Estimates, from a fitted model

# ML-estimated band gap energy [eV]; ML-estimated melting point [K]; ML-estimated Young's modulus [GPa]; ML-estimated mean atomic volume [Å³]; ML-estimated thermal conductivity [W/(m K)]
HfS0.12Se1.88: 1.2 1655 59 25 4.1
Zn0.87Fe0.13Se: 2.4 1485 70 23 3.7
Bi2GdO4Cl0.5Br0.5: 2.3 1436 90 17.2 1.5
Cs2LiVCl6: 2.7 844 25.4 27 0.78
SmSbO4: 4.1 2006 170 13.2 5.2
InP0.84Sb0.16: 1.0 1145 78 27 10
NaSb(SO4)2: 4.6 755 41.7 13.6 1.6
FeCoMo3O8: 1.1 1506 163 11.0 4.4
EuCl2.85I0.15: 3.0 909 37.4 25 1.2
Sn0.24Ca0.76S (Fm-3m): 2.3 1833 89 24 2.3
Ca0.7Ba0.3CuSF: 3.2 1422 92 16.7 1.4
Ti3Be2I4N4: 1.2 1348 69 20 4.7
La0.95In0.05N0.94: 1.4 2105 148 18.4 3.0
Mg0.32Sn0.68O (Fm-3m): 2.0 1213 67 16.6 3.5
YP0.8N0.2O4: 6.5 1754 145 12.1 5.7
K4PdZr2S8: 1.7 1233 51 25 1.3